Estimated by a model fitted to DFT

We ran ML-estimated r2SCAN+rVV10 on Ru2Si(100) (Pnma) on top of WN(10-10) (P-6m2) and found that its work of separation is 2.81 J/m².
When I4/mmm NbGa3(101) on P63/mmc BN(0001) is calculated with ML-estimated r2SCAN+rVV10 (remark: this method failed a lab check: work of separation), the work of separation is 0.33 J/m².
When HfSi(110) (Pnma) on top of TaSi2(10-10) (P6422) is calculated with ML-estimated r2SCAN+rVV10, the work of separation is 3.52 J/m².
When Rh(111) on Ti-ended Ti5Si3(10−11) (Mn5Si3 structure) is calculated with ML-estimated r2SCAN+rVV10 (remark: this method has passed no lab check, and failed one on pairs that react), the work of separation is 5.24 J/m².
When Cr2AlC(0001) (P63/mmc) on top of Pt3Te4(0001) (R-3m) is calculated with ML-estimated r2SCAN+rVV10, the work of separation is 2.52 J/m².
We ran ML-estimated r2SCAN+rVV10 on KH(100) (Fm-3m) on top of Si(111) (Fd-3m) and found that its work of separation is 0.55 J/m².
When VTc(100) (Pm-3m) on top of NdPdBi(110) (F-43m) is calculated with ML-estimated r2SCAN+rVV10 (remark: this method failed a lab check: work of separation), the work of separation is 2.86 J/m².
When the MoSi2(001)–Ce(001) interface is calculated with ML-estimated r2SCAN+rVV10 (remark: this method has passed no lab check, and failed one on pairs that react), the work of separation is 3.4 J/m².
We ran ML-estimated r2SCAN+rVV10 on Ni3Sn4(001) (C2/m) on top of Co(111) (Fm-3m) and found that its work of separation is 2.92 J/m².
We ran ML-estimated r2SCAN+rVV10 on Zr2Ni(110) (I4/mcm) on top of MoP2(010) (Cmc21) and found that its work of separation is 3.98 J/m².
We ran ML-estimated r2SCAN+rVV10 on Fm-3m ThP(100) on Fd-3m LaRh2(100) and found that its work of separation is 2.65 J/m².
When I4/mmm Y2BiO2(001) on Cmcm ScGe(111) is calculated with ML-estimated r2SCAN+rVV10, the work of separation is 1.92 J/m².
When SmRh(111) (Pm-3m) on top of Li3P(10-10) (P63/mmc) is calculated with ML-estimated r2SCAN+rVV10 (remark: this method failed a lab check: work of separation), the work of separation is 1.65 J/m².
We ran ML-estimated r2SCAN+rVV10 on Ce(111) on SiO2(001) (α-cristobalite structure) (remark: this method failed a lab check: a work of adhesion's change between two substrates) and found that its work of separation is 2.83 J/m².
We ran ML-estimated r2SCAN+rVV10 on ZrSi(001) (Cmcm) on top of Ti3Al(0001) (P63/mmc) and found that its work of separation is 3.56 J/m².
We ran ML-estimated r2SCAN+rVV10 on Ir(111) (Fm-3m) on top of TiSe2(0001) (P-3m1) and found that its work of separation is 1.35 J/m².
When NbP(001) (I41md) on top of Nb3Se4(11-20) (P63/m) is calculated with ML-estimated r2SCAN+rVV10, the work of separation is 2 J/m².
We ran ML-estimated r2SCAN+rVV10 on Pm-3m LuMg(110) on Im-3m Mo(110) and found that its work of separation is 3.48 J/m².
When CrSb(0001) (P63/mmc) on top of CuAl2(110) (I4/mcm) is calculated with ML-estimated r2SCAN+rVV10, the work of separation is 2.28 J/m².
When LiZn(100) (Fd-3m) on top of Au(111) (Fm-3m) is calculated with ML-estimated r2SCAN+rVV10, the work of separation is 2.36 J/m².
When F-43m GaP(110) on C2/c ZnSiO3(110) is calculated with ML-estimated r2SCAN+rVV10, the work of separation is 0.5 J/m².
When HfB2(10-11) (P6/mmm) on top of BaPdS2(110) (Cmcm) is calculated with ML-estimated r2SCAN+rVV10 (remark: this method failed a lab check: work of separation), the work of separation is 1.43 J/m².
When I-42d CuGaS2(101) on R-3m RbHoSe2(10-14) is calculated with ML-estimated r2SCAN+rVV10, the work of separation is 0.59 J/m².
When ZrTe(10-10) (P-6m2) on top of Y3Ge5(011) (Fdd2) is calculated with ML-estimated r2SCAN+rVV10, the work of separation is 0.84 J/m².
When I4/mmm TiAl3(101) on I4/mcm Zr2Ni(211) is calculated with ML-estimated r2SCAN+rVV10, the work of separation is 3.93 J/m².
When Si(110) (Fd-3m) on top of BiFeO3(11-20) (R3c) is calculated with ML-estimated r2SCAN+rVV10, the work of separation is 2.41 J/m².
We ran ML-estimated r2SCAN+rVV10 on HoRh(110) (Pm-3m) on top of Ni3Ge(111) (Pm-3m) and found that its work of separation is 3.18 J/m².
When Pt2B(10-10) (P63/mmc) on top of Mg4Nb2O9(0001) (P-3c1) is calculated with ML-estimated r2SCAN+rVV10 (remark: this method failed a lab check: work of separation), the work of separation is 0.89 J/m².
When KDyS2(0001) (R-3m) on top of Sr2NBr(0001) (R-3m) is calculated with ML-estimated r2SCAN+rVV10, the work of separation is 0.29 J/m².
We ran ML-estimated r2SCAN+rVV10 on VNi3(001) (I4/mmm) on top of HfB2(10-11) (P6/mmm) and found that its work of separation is 4.85 J/m².
When the SnO(001)–La(001) interface is calculated with ML-estimated r2SCAN+rVV10 (remark: this method failed a lab check: a work of adhesion's change between two substrates), the work of separation is 0.93 J/m².
When HfH2(112) (I4/mmm) on top of YB2(10-10) (P6/mmm) is calculated with ML-estimated r2SCAN+rVV10, the work of separation is 4.19 J/m².